Estimates, from a fitted model

For each compound: ML-estimated band gap [eV]; ML-estimated Debye temperature [kelvins]; ML-estimated incompressibility [GPa]
Sr3Sc2O5Se, 3.95, 374, 100
indium sulfoiodide, 2.64, 149, 19
Zn(ScO2)2, 5.06, 600, 170
Li2Pt0.4Pb0.6O3, 2.09, 371, 90
GaSbSe0.15, 0.68, 264, 57
AuCsAg2S2.76Se0.24, 1.69, 134, 25
Ba0.2Sr0.8LiN, 1.61, 336, 58
Ga4NaP3O, 1.84, 342, 67
In4.25Ga0.75Bi3Se12, 1.09, 178, 33
La2Ti0.9Zr1.1O7, 3.67, 485, 150
InPbSbO6, 2.37, 393, 160
La2Hf2O5S2, 3.29, 365, 120
Rb0.1Cs1.9PtCl6, 2.17, 132, 12
Ca0.95Eu0.05SnO3, 4.47, 548, 170
In4SiC4 (No. 186), 1.42, 350, 110
Eu2ZnGe2Se6O, 1.98, 209, 42
CuCr2S3F2, 1.43, 352, 80
LiGa0.8In0.2Te2, 1.91, 188, 30
K0.75Rb0.25NiTe, 0.57, 173, 29
Li5InSe4, 2.90, 273, 34
Ag5I0.9Cl0.1O6, 1.47, 211, 73
Ba2SrWO6, 3.65, 304, 110
DyCd4Y3O10, 3.67, 375, 140
Cu2O0.9N0.1, 2.33, 181, 110
Gd0.1Tb2.9In5S12, 1.69, 278, 74
K2CdSe1.92S0.08O6, 4.82, 286, 41
Fe(BrO3)3, 2.47, 266, 33
Al2Ge2S5, 2.33, 297, 33
Cd0.05Zn0.95As2, 1.05, 288, 55
Sc0.05Tl0.95BiTe2, 0.15, 156, 34
Zn6Ge3SO15, 4.77, 391, 90
Co2Sb2O7 (P21/c), 2.30, 504, 180